Sr2SnS3 (P-3m1) by ML-DFT-HSE06 -> predicted band gap 2.25 eV
Sr4MgZn3(001) surface (Pmm2) by ML-DFT-r2SCAN -> work function 2.48 eV
boron subarsenide (B6As) by ML-r2SCAN+rVV10, quasi-harmonic to first order -> mean linear thermal expansion at 300 K by r2SCAN 3.1 10⁻⁶/K
HfTi3NiIr5 (Pc) by ML-DFT-r2SCAN -> bulk modulus 246 GPa
bilayer NbCrS5 by ML-r2SCAN+rVV10 (remark: this method failed a lab check) -> work of separation 0.380 J/m²
β-(AlxGa1−x)2O3 (x = 0.375)/β-Al0.5In0.25Ga1.25O3 interface, (−201) orientation, at the in-plane lattice constant of β-Al1.5Ga0.5O3 by an ML model of a dielectric-dependent hybrid + SOC (remark: this method failed a lab check) -> hole barrier from the first layer into the second -0.35 eV
single-layer WSSe (Se side down) in contact with Ag (111) by ML-r2SCAN+rVV10 with HSE06 band edges (remark: this method failed a lab check) -> electron barrier 0.70 eV
In0.1875Al0.5625Ga0.25Sb/In0.3125Al0.5Ga0.1875Sb interface, (001) orientation, at the in-plane lattice constant of InAs by ML-HSE06 + SOC (remark: this method failed a lab check) -> electron barrier from the first layer into the second -0.04 eV
BaSi6 on AlGaN2(0001) by ML-DFT-r2SCAN -> interface energy 0.55 J/m²
glassy Si–Ca–O–N (34.8 at.% Si, 3.9 at.% Ca, 36.8 at.% O and 24.5 at.% N) by ML-DFT-r2SCAN (remark: a learned potential made the glass) -> static dielectric constant 6.71
Rh (Im-3m), dilute Al solute by ML-DFT-r2SCAN -> heat of solution from its element -2.11 eV
glassy Ga–Mg–O (37.1 at.% Ga, 3.7 at.% Mg and 59.3 at.% O) by ML-DFT-r2SCAN (remark: a learned potential made the glass) -> formation energy -2.28 eV/atom
Ca2MnReO6 (P2_1/c), neutral oxygen vacancy defect, μ_O at the O-rich limit by ML-DFT-r2SCAN -> formation energy 4.69 eV
glassy GaSeS (atomic ratio Ga:Se:S = 20:61:19) by ML-r2SCAN+rVV10 (remark: a learned potential made the glass) -> density 4.06 g/cm³
KVO2(MoO4)·B2O(11-2) surface (P2_1/c) by ML-DFT-r2SCAN -> surface energy 0.83 J/m²
HfFe3(01-11) surface (P3m1) by ML-DFT-r2SCAN -> work function 3.86 eV
CsBa3Si4(001) surface (Pmmn) by ML-RPBE -> adsorption energy of H by RPBE -0.17 eV
H10C7N2O2 (P2_1) by ML-r2SCAN+rVV10 -> formation energy -0.25 eV per atom
MgIr4ZnGa2(203) surface (P4/mmm) by ML-RPBE -> adsorption energy of NH2 by RPBE -0.17 eV
Pd2GaBi3 (Pcca), (021) surface by ML-DFT-r2SCAN -> surface energy 0.52 J/m²
glassy Si–Ba–Zr–O–N (32.1 at.% Si, 6.7 at.% Ba, 2.9 at.% Zr, 21.6 at.% O and 36.7 at.% N) by ML-r2SCAN+rVV10 (remark: a learned potential made the glass) -> formation energy -1.85 eV/atom
Hf2TaBe3B4 (R3m) by ML-DFT-PBEsol -> resistivity at 300 K 10.2 μΩ cm
Nd2In3SbPd2C2 (P4/nmm) by ML-DFT-r2SCAN -> plasma frequency 3.72 eV
Rh2P(11-21) surface (P-62m) by ML-RPBE -> adsorption energy of CH3 by RPBE 0.72 eV